Surrogate-model predictions

surrogate HSE06 gives a complex of Sn substituting for Si and As occupying one Si site at nearest-neighbour separation in hafnon (HfSiO4) a binding energy (attraction positive) for As_Si(+1) + Sn_Si(0) → As_Si–Sn_Si(+1) of 0.02 eV. ML-HSE06 predicts that the F-on-O substitution in the first coordination shell of the Cu interstitial in bixbyite In2O3 in Ia-3 (remark: shallow levels aren't counted) has a +3/+2 level, VBM-referenced of 1.03 eV.